# Predictions of a model fitted to DFT (not simulated directly)

With ML-r²SCAN+rVV10, we obtain for a-Ta20.1Al10.2Zr5.9La3.2O17.6N43 (remark: a learned potential made the glass) a density ρ of 7.44 g/cm³. Calculations on cobalt-lithium-boron amorphous alloy (87 at.% Co, 8 at.% Li and 5 at.% B) with ML-DFT-r2SCAN (remark: a learned potential made the glass) yield a density ρ of 8.03 g/cm³. With ML-DFT-r2SCAN, we obtain for amorphous iron-iridium-silicon (44 at.% Fe, 4 at.% Ir and 52 at.% Si) (remark: a learned potential made the glass) a density ρ of 6.41 g/cm³. Calculations on amorphous gallium-germanium-tellurium-selenium (7 at.% Ga, 32 at.% Ge, 36 at.% Te and 25 at.% Se) with ML-r²SCAN+rVV10 (remark: a learned potential made the glass) yield a density ρ of 5.07 g/cm³. With ML-r²SCAN+rVV10, we obtain for a-Ca22La14.7Ti3.4Si3O56.9 (remark: a learned potential made the glass) a density ρ of 4.36 g/cm³. Calculations on amorphous La54Ni46 oxynitride with 82% N with ML-r²SCAN+rVV10 (remark: a learned potential made the glass) yield a density ρ of 6.31 g/cm³. With ML-r²SCAN+rVV10, we obtain for a-Ta24.9Al3.6Ba1.8O69.6 (remark: a learned potential made the glass) a density ρ of 7.05 g/cm³. With ML-r²SCAN+rVV10, we obtain for amorphous Al58Si42 oxynitride with 45% N (remark: a learned potential made the glass) a density ρ of 2.99 g/cm³. Calculations on a-Ta13.2W6Y5.4Zr5.4O70 with ML-r²SCAN+rVV10 (remark: a learned potential made the glass) yield a density ρ of 6.62 g/cm³. Calculations on amorphous Fe49Al36Nb15 with ML-DFT-r2SCAN (remark: a learned potential made the glass) yield a density ρ of 6.10 g/cm³. Calculations on zirconium-tantalum-boron amorphous alloy (51 at.% Zr, 22 at.% Ta and 27 at.% B) with ML-DFT-r2SCAN (remark: a learned potential made the glass) yield a density ρ of 8.46 g/cm³. With ML-r²SCAN+rVV10, we obtain for a-Si36Sr6.9O13.7N43.4 (remark: a learned potential made the glass) a density ρ of 3.22 g/cm³.